Estimated by a model fitted to DFT

Within ML-predicted HSE06, a Na dopant on a Mg site complexed with the Ni interstitial (Na_Mg–Ni_i) in magnesium monoxide (remark: shallow levels aren't counted) is found to have a transition level above valence band (+1/0) of 2.71 eV.
A Si dopant on a Ga site complexed with a N vacancy defect (SiGa–VN) in gallium mononitride was studied in ML-estimated HSE06, where its binding energy (positive if they attract) (Si_Ga(+1) + v_N(-1) → Si_Ga–v_N(0)) equals 0.29 eV.
A Hf dopant on an Al site complexed with the Na interstitial (Hf_Al–Na_i) in α-aluminum(III) oxide [No. 167] was studied in ML-predicted HSE06 (remark: shallow levels aren't counted), where its transition level above valence band (+1/0) equals 6.21 eV.
Vac_N-mediated Zr_N diffusion in WC-type tantalum(III) nitride was studied in ML-r2SCAN, where its migration barrier equals 4.83 eV.